Properties predicted by machine learning for possibly hypothetical materials:

amorphous Si₀.₅₃Ti₀.₃₉Al₀.₀₈O₁.₉₆ by ML-HSE06 (remark: a learned potential made the glass) => predicted energy gap including band tails 4.5 eV
amorphous Sb23As8Se49Te20 by ML-r2SCAN+D3 (remark: a learned potential made the glass) => predicted electronic gap not counting tail states 1.1 eV